Estimated by a model fitted to DFT

hexagonal TaB2(10-12) on rhombohedral CuInO2(11-20) by ML-r2SCAN+rVV10 (remark: this method failed a lab check: work of separation) -> work per unit area to separate the interface into two free surfaces 2.5 J/m2
cubic SrTl(110) on zircon-type CaCrO4(101) by ML-r2SCAN+rVV10 (remark: this method failed a lab check: work of separation) -> work per unit area to separate the interface into two free surfaces 1.7 J/m2
R-3 Pd20Te7(01-12) on Pnma TiB(101) by ML-r2SCAN+rVV10 -> work per unit area to separate the interface into two free surfaces 4.1 J/m2
rhombohedral double perovskite Ba2BiSbO6(10-11) on 6H SiC(0001)B by ML-r2SCAN+rVV10 -> work per unit area to separate the interface into two free surfaces 2.4 J/m2
L12 ScRh3(110) on scheelite-type CaZnF4(101) by ML-r2SCAN+rVV10 (remark: this method failed a lab check: work of separation) -> work per unit area to separate the interface into two free surfaces 1.9 J/m2
Pu2C3-type Y2C3(100) on cubic NiAl(110) by ML-r2SCAN+rVV10 -> work per unit area to separate the interface into two free surfaces 2 J/m2
cubic SrTl(110) on cubic RuGe(110) by ML-r2SCAN+rVV10 (remark: this method failed a lab check: work of separation) -> work per unit area to separate the interface into two free surfaces 2 J/m2
cubic YPt3(100) on orthorhombic perovskite BaTiO3(010) by ML-r2SCAN+rVV10 (remark: this method failed a lab check: work of separation) -> work per unit area to separate the interface into two free surfaces 1.5 J/m2
β-Co(100) on hexagonal HfB2(0001) by ML-r2SCAN+rVV10 -> work per unit area to separate the interface into two free surfaces 5.2 J/m2
Ni(111)/Mo2N(101) interface by ML-r2SCAN+rVV10 (remark: this method has passed no lab check, and failed one on pairs that react) -> reversible work per unit area to separate the interface into two free surfaces 3.7 J/m2
cubic LiCl(100) on t-ZrO2(100) by ML-r2SCAN+rVV10 -> work per unit area to separate the interface into two free surfaces 1.1 J/m2
tetragonal Nb3Si2(110) on trigonal MgBr2(0001) by ML-r2SCAN+rVV10 (remark: this method failed a lab check: work of separation) -> work per unit area to separate the interface into two free surfaces 0.4 J/m2
rhombohedral NaNO3(10-11) on trigonal AlPO4(10-10) by ML-r2SCAN+rVV10 -> work per unit area to separate the interface into two free surfaces 0.9 J/m2
MgCu2-type HfMo2(110) on antifluorite Na2O(110) by ML-r2SCAN+rVV10 (remark: this method failed a lab check: work of separation) -> work per unit area to separate the interface into two free surfaces 2.3 J/m2
P4/mmm FePd(001) on Pm-3m K3OI(110) by ML-r2SCAN+rVV10 (remark: this method failed a lab check: work of separation) -> work per unit area to separate the interface into two free surfaces 0.6 J/m2
face-centered cubic Pb(111) on cubic CaSe(100) by ML-r2SCAN+rVV10 (remark: this method failed a lab check: work of separation) -> work per unit area to separate the interface into two free surfaces 0.4 J/m2
Im-3m W(110) on I41/a CaZnF4(001) by ML-r2SCAN+rVV10 (remark: this method failed a lab check: work of separation) -> work per unit area to separate the interface into two free surfaces 1.1 J/m2
CrB-type NiB(111) on body-centered cubic Li(100) by ML-r2SCAN+rVV10 -> work per unit area to separate the interface into two free surfaces 2.1 J/m2
fcc Cu(100) on trigonal Ni2In3(0001) by ML-r2SCAN+rVV10 -> work per unit area to separate the interface into two free surfaces 2.3 J/m2
cubic Xe(100) on orthorhombic AlGaN2(010) [wurtzite (10-10)] by ML-r2SCAN+rVV10 -> work per unit area to separate the interface into two free surfaces 0.2 J/m2
I4/mmm ZrAl3(101) on P-62m TaN(11-20) by ML-r2SCAN+rVV10 -> work per unit area to separate the interface into two free surfaces 2.7 J/m2
tetragonal Ti5Te4(100) on trigonal AgScSe2(10-10) by ML-r2SCAN+rVV10 (remark: this method failed a lab check: work of separation) -> work per unit area to separate the interface into two free surfaces 0.8 J/m2
cubic TiIr3(100) on hexagonal Re(10-10) by ML-r2SCAN+rVV10 -> work per unit area to separate the interface into two free surfaces 6.1 J/m2
Ir(111)/NaCl(001) interface by ML-r2SCAN+rVV10 (remark: this method failed a lab check: a work of adhesion's change between two substrates) -> reversible work per unit area to separate the interface into two free surfaces 0.5 J/m2